# Properties predicted by machine learning for known or invented materials

Al$_{0.125}$Ga$_{0.875}$P/Al$_{0.5}$Ga$_{0.5}$P grown on GaAs(001); ML-HSE06 with spin–orbit coupling (remark: this method failed a lab check); hole barrier from the first layer into the second 0.24 eV
AlAs$_{0.5625}$P$_{0.4375}$/Cd$_{0.25}$Mg$_{0.75}$S grown on GaAs$_{0.8125}$Sb$_{0.1875}$(001); ML-HSE06 with spin–orbit coupling (remark: this method failed a lab check); hole barrier from the first layer into the second 1.72 eV
In$_{0.4375}$Al$_{0.25}$Ga$_{0.3125}$As$_{0.625}$P$_{0.375}$/Si$_{0.9375}$Sn$_{0.0625}$ grown on Ge$_{0.875}$Sn$_{0.125}$(001); ML-HSE06 with spin–orbit coupling (remark: this method failed a lab check); hole barrier from the first layer into the second -0.33 eV
Al$_{0.5}$Ga$_{0.5}$As/Al$_{0.125}$Ga$_{0.875}$As$_{0.8125}$P$_{0.1875}$ grown on GaAs(001); ML-HSE06 with spin–orbit coupling (remark: this method failed a lab check); hole barrier from the first layer into the second -0.16 eV
GaAs/Al0.8125Ga0.1875As0.8125P0.1875 on GaAs(110); ML-HSE06 with spin–orbit coupling (remark: this method failed a lab check); hole barrier from the first layer into the second 0.54 eV
Al$_{0.1875}$Ga$_{0.8125}$As$_{0.625}$P$_{0.375}$/GaAs grown on GaAs(001); ML-HSE06 with spin–orbit coupling (remark: this method failed a lab check); hole barrier from the first layer into the second -0.22 eV
Si$_{0.09375}$Ge$_{0.90625}$/Zn$_{0.5}$Cd$_{0.5}$Se$_{0.5625}$Te$_{0.4375}$ grown on Si$_{0.875}$Ge$_{0.125}$(001); ML-HSE06 with spin–orbit coupling (remark: this method failed a lab check); hole barrier from the first layer into the second 0.63 eV
In$_{0.4375}$Ga$_{0.5625}$P/AlSb grown on Al$_{0.9375}$Ga$_{0.0625}$As(001); ML-HSE06 with spin–orbit coupling (remark: this method failed a lab check); hole barrier from the first layer into the second -1.12 eV
Zn$_{0.375}$Mg$_{0.625}$S/ZnS grown on ZnSe(110); ML-HSE06 with spin–orbit coupling (remark: this method failed a lab check); hole barrier from the first layer into the second -0.66 eV
InAs$_{0.1875}$P$_{0.8125}$/InAs$_{0.875}$Sb$_{0.125}$ grown on InP(001); ML-HSE06 with spin–orbit coupling (remark: this method failed a lab check); hole barrier from the first layer into the second -0.65 eV
In$_{0.625}$Ga$_{0.375}$As/In$_{0.5}$Al$_{0.5}$As grown on InP(001); ML-HSE06 with spin–orbit coupling (remark: this method failed a lab check); hole barrier from the first layer into the second 0.30 eV
In$_{0.0625}$Al$_{0.9375}$As$_{0.3125}$Sb$_{0.6875}$/In$_{0.75}$Al$_{0.25}$As grown on InAs(110); ML-HSE06 with spin–orbit coupling (remark: this method failed a lab check); hole barrier from the first layer into the second 0.20 eV
In0.375Al0.625P/GaAs on GaSb(110); ML-HSE06 with spin–orbit coupling (remark: this method failed a lab check); hole barrier from the first layer into the second -0.63 eV
Zn$_{0.1875}$Cd$_{0.8125}$Se/CdTe grown on ZnTe(001); ML-HSE06 with spin–orbit coupling (remark: this method failed a lab check); hole barrier from the first layer into the second -0.96 eV
Zn$_{0.1875}$Cd$_{0.8125}$Se/Al$_{0.375}$Ga$_{0.625}$As$_{0.875}$Sb$_{0.125}$ grown on Si$_{0.75}$Ge$_{0.25}$(001); ML-HSE06 with spin–orbit coupling (remark: this method failed a lab check); hole barrier from the first layer into the second -0.74 eV
Hg$_{0.375}$Zn$_{0.625}$Te/In$_{0.3125}$Al$_{0.6875}$As$_{0.3125}$Sb$_{0.6875}$ grown on In$_{0.375}$Ga$_{0.625}$As(001); ML-HSE06 with spin–orbit coupling (remark: this method failed a lab check); hole barrier from the first layer into the second -0.01 eV